Estimates from a network trained on simulations for possibly hypothetical materials.

When ReSi on ZnO(0001) is calculated with ML-DFT (r2SCAN), the specific interfacial energy is -0.59 J/m2.